At the ML-r2SCAN shifted to the HSE06 gap level, BaNbIrO6 in P312 shows an index of refraction at 589 nm of 2.3.

According to ML-r2SCAN+rVV10, CoAl(110) on a B-terminated HfB₂(0001) (aluminium diboride type) substrate (remark: this method failed a lab check) has an equilibrium wetting angle θ_eq of 44 °.

According to ML-r2SCAN shifted to the HSE06 gap, hexagonal Y₃AgSnS₇ in P6₃, no. 173 has a real part of the refractive index at 589 nm with the electric field perpendicular to c of 2.8.

According to ML-r²SCAN, monoclinic Fr₂PtI₄Cl₂ in C2/m, no. 12 has a Young modulus of 16 GPa.

At the ML-r2SCAN+rVV10 level, orthorhombic Y₅PtSi₂ in Pnma, no. 62 shows a Debye velocity of 2.8 km/s.

At the ML-r²SCAN level, Sr2BrClF2 in P4mm shows an electron polaron binding energy of 112 meV.

At the ML-r²SCAN level, hexagonal La₃Ti₂NbGa₄ in P-62m, no. 189 shows a minimum unscreened ħω_p over polarizations of 1.7 eV.

At the ML-r²SCAN level, monoclinic Rb₂K₄Cu₂O₅ in C2/m, no. 12 shows an electron DOS mass m_de of 12 m0.

According to ML-r²SCAN, monoclinic Eu₂Mn₆AgSb₃S₁₃ in P2₁/c, no. 14 has a maximum local moment m_max of 6 μB.

At the ML-r2SCAN0 level, triclinic Ca₈Hf₇RuO₂₄ in P-1, no. 2 shows a maximum local moment m_max of 1.2 μB.

At the ML-r²SCAN level, orthorhombic Ti₄NiC₂ in Cmcm, no. 63 shows a reflectance at a wavelength of 650 nm of 47 %.

At the ML-r²SCAN level, tetragonal Te₅BiSi in P4/mmm, no. 123 shows an interband imaginary permittivity ε″ at 3 eV of 10.

At the ML-r2SCAN+rVV10 with HSE06 band edges level, W-site Pm in hexagonal WTe₂ (tungsten ditelluride) in P6₃/mmc, no. 194 (remark: further charges may be stable; 4f levels left out) shows an E_c − ε(0/-1) of 0.8 eV.

At the ML-r²SCAN level, Li2ScGaO4 in P-3m1 shows a centroid of the phonon DOS of 376 1/cm.

At the ML-r2SCAN+rVV10 level, Y(0001) on a ZrC(110) (rock salt type) substrate (remark: this method failed a lab check) shows a W_adh (upper limit 2 × metal surface energy) of 2.3 J/m2.

According to ML-r²SCAN, monoclinic HfCr₆Te₆Se₄ in C2/m, no. 12 has a saturation magnetisation μ_0M_s of 0.58 T.